Approximate values from a learned model for real and hypothetical materials:

We ran ML-r2SCANh on Ga$_5$In$_3$Al$_2$As$_{10}$ in No. 115 and found that its high-frequency relative permittivity is 10.3.
When Np$_3$Na$_{15}$S$_5$O$_{10}$ in No. 43 is calculated with ML-r2SCAN and r2SCAN+rVV10, the high-frequency relative permittivity is 3.70.
When KV$_2$O$_7$Se in No. 62 is calculated with ML-HSE06, the high-frequency relative permittivity is 3.32.
We ran ML-HSE06 on ZrCa$_2$O$_4$ in No. 138 and found that its high-frequency relative permittivity is 3.52.
When TaLaO$_4$ in No. 12 is calculated with ML-r2SCAN, the high-frequency relative permittivity is 4.09.
When Li4Zn3Sn3Sb2O16 in Cm is calculated with ML-HSE06, on the structure from r2SCAN+U, the high-frequency relative permittivity is 3.46.
When LiRb3P4 in C2 is calculated with ML-r2SCAN and r2SCAN+rVV10, the high-frequency relative permittivity is 5.31.
When MoVKF$_6$ in No. 149 is calculated with ML-HSE06, the high-frequency relative permittivity is 2.10.
When RhTiSb in No. 2 is calculated with ML-r2SCAN and r2SCAN+rVV10, the high-frequency relative permittivity is 19.5.
When Ba$_2$BiNa$_3$O$_6$ in No. 146 is calculated with ML-r2SCAN, the high-frequency relative permittivity is 3.65.
We ran ML-r2SCAN on As2WO8 in Cm and found that its high-frequency relative permittivity is 3.69.
When CoSn2(CN)6 in P-1 is calculated with ML-r2SCAN and r2SCAN+rVV10, the high-frequency relative permittivity is 4.24.